Estimates for ideal, clean interfaces

surrogate r2SCAN+rVV10 gives KBr(100) with a NdSe(100) overlayer (remark: this method failed a lab check: work of separation) a separation work of 0.31 J/m². surrogate r2SCAN+rVV10 gives Au(110) with a NiB(010) overlayer a separation work of 2.73 J/m². surrogate r2SCAN+rVV10 predicts that CaF2(110) with a TiH2(112) overlayer (remark: this method failed a lab check: work of separation) has a separation work of 0.92 J/m². surrogate r2SCAN+rVV10 gives SrTiO3(100) with a ScPt3(110) overlayer (remark: this method failed a lab check: work of separation) a separation work of 1.96 J/m².